Machine-learning estimates, not calculations

According to ML-predicted r2SCAN+rVV10, a P63/mmc ruthenium (0001)/P3121 gallium arsenate (0001) junction (remark: this method failed a lab check: work of separation) has a work of separation (WoS) of 1.85 J/m².